# Estimates from a network trained on simulations for possibly hypothetical materials (not simulated directly)

## Ta₄Si (space group Cmcm)
ML-DFT (r2SCAN) results
enthalpy of formation: -0.29 eV/atom

## C₉H₆BrClO (space group P2₁/c)
ML-r2SCAN+rVV10 results
enthalpy of formation: -0.10 eV/atom